Output of a DFT surrogate for possibly hypothetical materials (not first-principles results):

Mo5Si2 (space group P-1, No. 2) by ML-r2SCAN -> plasma frequency ω_p 3.4 eV
HfMoZn11 (space group C2/m, No. 12) by ML-r2SCAN -> plasma frequency ω_p 3.2 eV
Pd5Ag2Si3 (space group Pnma, No. 62) by ML-r2SCAN -> plasma frequency ω_p 3.7 eV
Y3Be6Al8Fe7Cu2 (space group P-43n) by ML-r2SCAN -> plasma frequency ω_p 2.0 eV
BaYGe (space group P4/nmm, No. 129) by ML-r2SCAN -> plasma frequency ω_p 1.4 eV
LaLu2CrCo3Si4 (space group P4mm) by ML-r2SCAN -> plasma frequency ω_p 2.5 eV
Sr3Ir3Zn8 (space group Immm, No. 71) by ML-r2SCAN -> plasma frequency ω_p 3.5 eV
CaSc2Cu4Si4 (space group Immm, No. 71) by ML-r2SCAN -> plasma frequency ω_p 3.2 eV
Te2PdSi3 (space group Fmmm) by ML-r2SCAN -> plasma frequency ω_p 2.8 eV
HfNiBi (space group Cm, No. 8) by ML-r2SCAN -> plasma frequency ω_p 2.6 eV
PScN (space group P4/nmm, No. 129) by ML-r2SCAN -> Drude plasma frequency calculated with r2SCAN 5.6 eV
Nd3Cr5Co3Ge10 (space group Amm2, No. 38) by ML-r2SCAN -> plasma frequency ω_p 1.5 eV
Ca2RhZn3 (space group P63/mmc, No. 194) by ML-r2SCAN -> plasma frequency ω_p 4.2 eV
ordered Hf0.5Ti0.5In (space group P4/mmm, No. 123) by ML-r2SCAN -> plasma frequency ω_p 3.8 eV
Hf2NbCo2 (space group Immm) by ML-r2SCAN -> plasma frequency ω_p 3.8 eV
Sc3Si2 (space group P4/mbm, No. 127) by ML-r2SCAN+rVV10, from the Fermi surface -> mean free-carrier plasma frequency ω_pl 2.8 eV
Mo3TaMn (space group C2/m, No. 12) by ML-r2SCAN -> plasma frequency ω_p 3.4 eV
Ca2TaTiAl2Ge4 (space group R-3m) by ML-r2SCAN -> plasma frequency ω_p 2.8 eV
Ca9Mn11Ge6C2 (space group P1, No. 1) by ML-r2SCAN -> plasma frequency ω_p 1.1 eV
NbMnRh2C (space group P4/mmm, No. 123) by ML-r2SCAN -> plasma frequency ω_p 2.5 eV
BaCaIrZn (space group R3m, No. 160) by ML-r2SCAN+rVV10 -> plasma frequency ω_p 3.0 eV
HfV4W (space group F-43m) by ML-r2SCAN -> plasma frequency ω_p 3.1 eV
Co5Ni3Pt7 (space group I4mm, No. 107) by ML-r2SCAN -> plasma frequency ω_p 5.6 eV
Ta9Nb9In2Ga10Sn8 (space group P-31m, No. 162) by ML-r2SCAN -> plasma frequency ω_p 2.3 eV